Approximate values: calculated results with some random noise added.

Here the free energy of grain boundary segregation for mercury in molybdenum at 650 K is given by approximate r2SCAN as -1.46 eV.
Turning to bismuth substituted for arsenic at the interface of In$_{0.25}$Ga$_{0.75}$As grown on GaAs(001) (at a coverage of 1.56 × 10¹⁴ atoms cm⁻²), the approximate HSE06 site energy when replacing arsenic in the interior of In$_{0.25}$Ga$_{0.75}$As, with the main interface site taken as zero amounts to 0.02 eV.
If approximate r2SCAN is used for aluminum sitting on gallium or indium sites where the In$_{0.25}$Ga$_{0.75}$N layer meets the underlying GaN(0001) (at a coverage of 0.71 × 10¹⁴ atoms cm⁻²), the resulting dopant energy at the interface relative to that in bulk GaN is -0.10 eV.
The approximate r2SCAN result for the metastable (0/1-) defect level above the top of the valence band of the ($\mathrm{Li_{Zn}}$ + $\mathrm{N_{O}}$) complex in wurtzite ZnO is 0.1 eV.
The value we adopt for the approximate r2SCAN migration barrier for 3D percolation of vacancy-mediated ruthenium diffusion on the titanium sublattice in hcp Ti (P6$_{3}$/mmc, No. 194) is about 0.70 eV.
At the approximate HSE06 level, the interfacial interstitial energy relative to the main interface site for interstitial Br at the Ge/Si(110) interface (at a coverage of 1.59 × 10¹⁴ atoms cm⁻²) (remark: another sort of site lies lower) is 0.0 eV.
Here the n-type barrier height for a P6$_{3}$/mmc Ti$_{3}$Al(10$\bar{1}$0)/Pnnm InS(010) Schottky contact (remark: this method failed a lab check: a barrier's change between two metals on one substrate) is given by approximate r2SCAN+rVV10 with HSE06 band edges as about 0.89 eV.
As for thallium in titanium at 600 K, the lowest site segregation energy ΔE$_{seg}$ with approximate r2SCAN comes out at about -0.61 eV.
Modelling the I$\bar{4}$2m Cu$_{2}$CdSnTe$_{4}$(101)/P2$_{1}$/m V$_{2}$O$_{5}$(001) interface with approximate r2SCAN+rVV10 with HSE06 band edges, one finds that the CBO (film relative to the substrate) is 0.09 eV.
In approximate dielectric-dependent hybrid with spin–orbit coupling, the VBO (first layer relative to the second layer) associated with the interface of PbSn$_{0.75}$Ti$_{0.25}$O$_{3}$ with SrZr$_{0.25}$Sn$_{0.75}$O$_{3}$ (substrate: PrScO$_{3}$(001)) is 1.25 eV.
If you need the shift in band alignment of Si$_{0.5}$Ge$_{0.5}$ with respect to silicon for Pb in place of Ge or Si at the interface of Si0.5Ge0.5 on Si(001) (1.69×10¹⁴ per cm²) (remark: the alloy is an ordered stand-in), approximate HSE06 gives about -0.01 eV.
